{"formula": "Hf2V4InGa", "sg": "P-6m2", "case": "(20-21) surface", "xc": "ML-DFT (r2SCAN)", "electron work function [eV]": 3.94}
{"formula": "trigonal Ti2NBr2", "sg": "No. 164", "case": "(0001) surface", "xc": "ML-DFT (r2SCAN)", "electron work function [eV]": 4.13}